Learned estimates of DFT results (not first-principles results)

| crystal | symmetry | system | theory | remark | result |
|---|---|---|---|---|---|
| triclinic C8H14N4S(010) | #2 | from the bulk band edges | ML-r2SCAN | - | ionization energy 5.14 eV |
| AgZnInSe3 | Cm | interstitial H | ML-HSE06 | further charges may be stable | (0/1+) charge transition level above the VBM 0.95 eV |
| orthorhombic CdSnAsP | #24 | Cd vacancy, growth conditions giving the lowest defect formation energy | ML-r2SCAN+rVV10 with HSE06 band edges | further charges may be stable | E_form (E_F at midgap) 2.02 eV |
| monoclinic Ba2Be2Sb3(100) | #12 | - | ML-r2SCAN+rVV10 | - | surface energy γ 0.60 J/m^2 |
| a-HfO2/largely disordered Zn3Ir interface | - | - | ML-r2SCAN | a learned potential made the glass; this method failed a lab check | metal gate effective work function 4.00 eV |
| monoclinic MnRhPdGa | #11 | - | ML-r2SCAN | - | predicted E_gap 0.00 eV |
| triclinic C10H8CdClN3O2 | #2 | - | ML-r2SCAN+rVV10 | without LO-TO splitting | maximum zone-center phonon frequency (no LO-TO splitting) 3367 1/cm |
| monoclinic Ca3Sn2MoO9 | #12 | - | ML-r2SCAN+U | - | effective hole mass 9.2 mₑ |
| cubic HfAlRe2(110) | #225 | - | ML-r2SCAN | - | work function φ 4.37 eV |
| rhombohedral TiTlS2 | #166 | - | ML-r2SCAN | - | free-carrier plasma frequency 3.48 eV |
| NH4C2HO4 | P21/c | - | ML-r2SCAN+rVV10, quasi-harmonic to first order | - | direction-averaged linear expansion coefficient α_L(300 K) computed with the r2SCAN functional 21.6 ppm/K |
| a-SiO2/TaO_x/a-HfO2 (10.9×10¹⁴ Ta atoms/cm² in the interlayer) | - | - | ML-r2SCAN | a learned potential made the glass; this method failed a lab check; the HfO2 is largely crystalline | ΔVt -0.220 V |